Machine-learning estimates (not first-principles results).

At the ML-DFT-r2SCAN level, the (311) surface of GdCo4Cu (space group F-43m) shows a specific surface energy of 1.8 J m-2.
According to ML-DFT-r2SCAN, the (101) surface of LiScGeO4 (space group Imma) has a specific surface energy of 1.1 J m-2.
According to ML-DFT-r2SCAN, the (102) surface of orthorhombic Cr₂SSb (space group Pnma, no. 62) has a specific surface energy of 0.8 J m-2.
At the ML-r2SCAN+rVV10 level, the (101) surface of monoclinic dicesium uranyl tetrabromide (space group P2₁/c, no. 14) shows a specific surface energy of 0.2 J m-2.
At the ML-r2SCAN+rVV10 level, the (112) surface of tetragonal NaSbSeTe₄ (space group P4/nmm, no. 129) shows a specific surface energy of 0.3 J m-2.
According to ML-DFT-r2SCAN, the (-112) surface of SrZn3Fe2Sb2O12 (space group P1) has a specific surface energy of 1.2 J m-2.
At the ML-DFT-r2SCAN level, the (001) surface of monoclinic Ca₂HgSe₂SnTe₂ (space group C2, no. 5) shows a specific surface energy of 0.2 J m-2.
According to ML-r2SCAN+rVV10, the (112̄) surface of monoclinic Mg₆S₂Se₃Si (space group C2/m, no. 12) has a specific surface energy of 0.6 J m-2.
At the ML-DFT-r2SCAN level, the (010) surface of monoclinic BeGaInTe₄ (space group P2₁/c, no. 14) shows a specific surface energy of 0.3 J m-2.
According to ML-DFT-r2SCAN, the (011) surface of orthorhombic CsCuEr₂O₄ (space group Cmcm, no. 63) has a specific surface energy of 0.7 J m-2.
At the ML-DFT-r2SCAN level, the (101̄) surface of monoclinic N₄Na₂PuU (space group P2/m, no. 10) shows a specific surface energy of 0.8 J m-2.
At the ML-r2SCAN+rVV10 level, the (0001) surface of rhombohedral Ba₃CeMgS₆ (space group R3̄c, no. 167) shows a specific surface energy of 0.7 J m-2.
At the ML-r2SCAN+rVV10 level, the (301) surface of tetragonal MgTh₂ (space group I4/mmm, no. 139) shows a specific surface energy of 1.2 J m-2.
According to ML-r2SCAN+U, the (012) surface of NdFeO3 (space group Pnma) has a specific surface energy of 1.4 J m-2.
According to ML-DFT-r2SCAN, the (110) surface of ZnGa6SiN8 (space group F-43m) has a specific surface energy of 2.1 J m-2.
At the ML-DFT-r2SCAN level, the (310) surface of cubic K₄MgO₁₂U₃ (space group Im3̄m, no. 229) shows a specific surface energy of 0.9 J m-2.